Estimates, from a fitted model

For each compound: ML-estimated thermal conductivity [W/mK]; ML-estimated Debye temperature [K]; ML-estimated elastic modulus E [GPa]; ML-estimated highest zone-center phonon frequency [meV]; ML-estimated volume per atom V₀ [Å³ per atom]
TmPtSb | 3.01 259 150 21.4 22.7
LaBi3Mo2O12 | 1.19 292 90 111 14.48
Nd0.06Yb0.94VO4 | 4.02 423 150 113 13.07
LiY0.26Lu0.74F4 | 3.82 371 90 62.5 11.68
Ga2TeSe | 7.7 193 43 36.7 26.9
Sr0.85Ba0.15Cu2Sb2 (P4/nmm) | 18.4 238 63 22.0 22.6
Sr3Mn6Sb2As4 | 3.76 263 73 28.5 24.9
Rh17Ca15 | 49.9 285 90 28.7 20.3
La0.18Dy1.82Zr2O7 | 1.68 516 230 97.2 13.26
GdNi0.05Cu4.95 (P6/mmm, hexagonal) | 47.6 290 110 31.5 14.92
SbAsSe3 | 0.78 180 36 31.4 25.9
MnAsSe3 | 3.41 195 44 36.2 23.8
Gd4CdSO9 | 1.24 356 120 105 14.10
BaLiAs | 2.04 263 62 41.3 26.9
Ge2Ru | 6.1 444 220 38.5 15.29
CsYTi2S6 | 0.78 245 46 53.1 25.0
Na3GaCl6 | 0.96 234 24 41.4 24.1
FeGe0.95Mo0.05O6H6 | 2.20 510 80 366 8.16
La4Si3O12 | 3.15 448 150 120 13.38
ZrO5 | 3.43 363 73 148 13.39
SeF6 | 1.47 152 11 104 14.77
CaFeBi | 3.44 212 71 29.8 23.9
RbIr2S2 | 9.3 176 55 51.2 21.6
YEr3PbS7 | 0.93 264 90 42.1 22.8
Ca1.004Mg0.982Fe0.011Mn0.0029Sn0.0002C2O6 | 5.6 580 120 182 10.60
K9BaSr2Al6As11 | 1.03 223 38 46.2 28.9
IrSn3 | 9.1 252 130 24.4 21.8
SrPt(PO4)2 | 3.18 386 100 139 12.72
Sr2.97Mn0.03Al2Si3O12H0.28 | 3.82 627 190 144 11.76
TiS6ICl6 (P-1) | 0.89 164 16 74.0 27.5
Sc2Ge2O7 | 7.2 564 190 118 12.13
Ba2MgAs2 | 1.05 214 52 31.0 31.7